Estimates for ideal, clean interfaces

ML-predicted r2SCAN+rVV10 predicts that ZnSnF$_6$(01$\bar{1}$2) on MoSe$_2$(0001) has a work of separation of 0.22 J/m².

ML-predicted r2SCAN+rVV10 gives the NbSi$_2$(11$\bar{2}$1) (C40 structure)–Pb(001) interface (remark: this method has passed no lab check, and failed one on pairs that react) a work of separation of 1.44 J/m².